None of the values below was calculated or measured; each is a machine-learned estimate of what the named method would yield. Some random noise has been added.

The ML-predicted r²SCAN functional places the bulk-to-interface transfer energy (dopant energy at the best interface site minus that in the semiconductor) for an interstitial H atom at the interface that Si (001) forms with WGe₂ (MoSi2 type) (remark: an idealized interface) at -1.0 eV.
The value we adopt for the ML-predicted r²SCAN interface segregation energy (referenced to the dopant inside the semiconductor, negative if the best interface site attracts it) of a single Nb interstitial at the interface that Si (001) forms with a-La₂O₃ (remark: an idealized interface; a learned potential made the glass) is about 0.2 eV.
For the Ru_i defect at the interface between Ta₂Ni (relaxed from COD 1524530) and Ge (001) (remark: an idealized interface), the segregation energy (dopant energy at the best interface site minus that inside the semiconductor) at the ML-predicted r²SCAN level of theory is about -3.19 eV.
Here the segregation energy for a single S interstitial at the interface that SiGe (110) forms with Cr₃Si (remark: an idealized interface) is given by ML-predicted r²SCAN as -1.5 eV.
This section concerns a substitutional C atom placed at the HfZn₂-on-Si (110) interface (remark: an idealized interface), whose dopant segregation energy (best interface site relative to the semiconductor interior, negative if the interface is preferred) in ML-predicted r²SCAN is -0.9 eV.
With the ML-predicted r²SCAN functional, the energy of segregation (dopant at the optimal interface site minus dopant in the semiconductor) for an extra Sc atom between lattice sites at an interface site in the Ba/Si (001) stack (remark: an idealized interface) works out to 0.1 eV.
The entry for one Co atom in an interstitial position located at the Si (001)/a-AlO₁.₂₉N₀.₁₄ boundary (remark: an idealized interface; a learned potential made the glass) records the ML-predicted r²SCAN interfacial segregation energy as -0.49 eV.
The entry for Ag at an interstitial site at the plane of contact between LaCu₂ and Si (001) (remark: an idealized interface) records the ML-predicted r²SCAN dopant segregation energy (positive if the dopant prefers the semiconductor interior to every interface site) as -2.96 eV.
The minimum segregation energy (interface minus semiconductor interior, at the most favourable site) that ML-predicted r²SCAN assigns to an interface between NbSi₂ and SiGe (001) containing one Co atom in an interstitial position (remark: an idealized interface) is -3.0 eV.
We report the ML-predicted r²SCAN best-site segregation energy (interface minus semiconductor interior) for a single Fe interstitial in the interfacial region of Gd₅Si₃/Si (111) (remark: an idealized interface) as about -2.4 eV.
With exchange and correlation described by ML-predicted r²SCAN, the interface segregation energy for a single O interstitial located at the Si (110)/Al boundary (remark: an idealized interface) is about -0.8 eV.
ML-predicted r²SCAN segregation energy (minimum dopant energy over interface sites minus its energy within the semiconductor) for the Ta interstitial at the buried interface of HfRu-covered Si (001) (remark: an idealized interface): about -2.0 eV.
Note that the ML-predicted r²SCAN dopant segregation energy (best interface site relative to the semiconductor interior, negative if the interface is preferred) for interstitial O at the plane of contact between Sb (arsenic type) and SiGe (110) (remark: an idealized interface) is -0.9 eV.
Modelling substitutional In in the interfacial region of GdSi₂ (ThSi2 type)/Si (001) (remark: an idealized interface) with ML-predicted r²SCAN, one finds that the bulk-to-interface segregation energy is -1.4 eV.
System: Bi occupying one Si site located at the Si (111)/VGe₂ boundary (remark: an idealized interface); functional: ML-predicted r²SCAN; interface segregation energy (referenced to the dopant inside the semiconductor, negative if the best interface site attracts it): -1.4 eV.
